Properties predicted by machine learning for real and hypothetical materials (not calculations).

Calculations on amorphous Ge18Ga14Se42S26 with ML-hybrid DFT (HSE06) (remark: a learned potential made the glass) yield a predicted bandgap without tail states of 2.35 eV.
Calculations on amorphous Si72In15Sc13 oxide with ML-hybrid DFT (HSE06) (remark: a learned potential made the glass) yield a predicted band gap including tail states of 5.30 eV.
With ML-DFT (r2SCAN), we obtain for amorphous Si89Y11 oxynitride with 15% N (remark: a learned potential made the glass) a predicted band gap including tail states of 3.88 eV.
With ML-DFT (r2SCAN), we obtain for amorphous Ca58Sb42 oxynitride with 40% N (remark: a learned potential made the glass) a predicted band gap including tail states of 2.21 eV.
With ML-r2SCAN+D3, we obtain for amorphous Ga29S30Se41 (remark: a learned potential made the glass) a predicted bandgap without tail states of 1.65 eV.
Calculations on amorphous Si65Y24Sc11 oxynitride with 15% N with ML-DFT (r2SCAN) (remark: a learned potential made the glass) yield a predicted band gap including tail states of 3.78 eV.
Calculations on amorphous Al60La23Si17 oxide with ML-hybrid DFT (HSE06) (remark: a learned potential made the glass) yield a predicted band gap including tail states of 5.45 eV.
With ML-DFT (r2SCAN), we obtain for amorphous Si93Y7 oxide (remark: a learned potential made the glass) a predicted band gap including tail states of 5.12 eV.
Calculations on a-Se62Si25Te10Sb3 with ML-hybrid DFT (HSE06) (remark: a learned potential made the glass) yield a predicted bandgap without tail states of 2.46 eV.
With ML-DFT (r2SCAN), we obtain for a-SiO2-La2O3-MgO (molar ratio 54.2:20.5:25.3) (remark: a learned potential made the glass) a predicted band gap including tail states of 4.46 eV.
Calculations on a-Te31S26Si18Ge17Ga8 with ML-hybrid DFT (HSE06) (remark: a learned potential made the glass) yield a predicted bandgap without tail states of 1.89 eV.
Calculations on a-S91Ge6As3 with ML-hybrid DFT (HSE06) (remark: a learned potential made the glass) yield a predicted bandgap without tail states of 3.24 eV.
With ML-r2SCAN+D3, we obtain for a-As37Se34Te17Si12 (remark: a learned potential made the glass) a predicted bandgap without tail states of 1.53 eV.
With ML-r2SCAN+D3, we obtain for a-Te65Ge20Si8As7 (remark: a learned potential made the glass) a predicted bandgap without tail states of 1.01 eV.
Calculations on amorphous Mg72S22Ti6 oxynitride with 14% N with ML-DFT (r2SCAN) (remark: a learned potential made the glass) yield a predicted band gap including tail states of 2.94 eV.
Calculations on amorphous Y2O3-doped Al2O3 (21 mol% Y2O3) with ML-hybrid DFT (HSE06) (remark: a learned potential made the glass) yield a predicted band gap including tail states of 5.25 eV.